Calculated results with some random noise added

| compound | system | theory | result |
|---|---|---|---|
| ferroelectric orthorhombic HfO2 | Si_Hf substitution paired with an extra, interstitial oxygen atom | approximate HSE06 | association energy for Si_Hf(0) + O_i(0) → Si_Hf–O_i(0) 1.06 eV |
| θ-Al2O3 | +2 state of Be in interstitial configuration | approximate r2SCAN | migration barrier (along [0 1 0]) 0.38 eV |